KTaO3/Ca0.5Pb0.5SnO3 on NdScO3(001)
functional: an ML model of a dielectric-dependent hybrid + spin-orbit coupling
remark: this method failed a lab check
barrier height for holes going from KTaO3 to Ca0.5Pb0.5SnO3: -0.71 eV

Fe3BaRbO6 (space group C222_1)
functional: ML-r²SCAN
shear modulus: 25.5 GPa

GaPtIrTa2Ge (space group R3m)
functional: ML-DD-RSH-CAM with spin-orbit coupling
predicted E_g: 1.29 eV

In3Ag4Ge (space group R3)
functional: ML-r²SCAN, quasi-harmonic to first order
α_V/3 at 300 K (r2SCAN): 23.7 10⁻⁶/K

indium(II) sulfide (space group Amm2)
functional: ML-rev-vdW-DF2
ΔH_f: -0.55 eV/atom

ScAs on 4H-SiC(000-1)
functional: ML-r²SCAN with HSE06 band edges
remark: this method failed a lab check
electron Schottky barrier: 2.25 eV

In0.5Al0.5P/Al0.25Ga0.75P0.6875Sb0.3125 heterojunction on GaAs(001)
functional: ML-HSE06 + spin-orbit coupling
remark: this method failed a lab check
barrier height for electrons going from In0.5Al0.5P to Al0.25Ga0.75P0.6875Sb0.3125: 0.16 eV

(110) NiLaB surface (space group P4/nmm)
functional: ML-r²SCAN+rVV10
surface energy per unit area: 1.23 J m-2